# Surrogate-model predictions for possibly hypothetical materials (not simulated directly)

## scandium aluminum carbide Sc3AlC [Pm-3m], (310) slab
ML-DFT (r2SCAN) results
surface energy γ: 1.92 J/m2

## AgBi15O8F32 (100) surface [P1]
ML-r²SCAN+rVV10 results
surface energy γ: 0.52 J/m2

## Im-3m Na(110) on a P2_1/m ZrSe3(001) substrate
ML-r²SCAN+rVV10 results
remark: this method failed a lab check
W_sep: 1.23 J/m2

## NbPd6Ga5 [Cmmm], (100) surface
ML-RPBE results
electron work function: 4.50 eV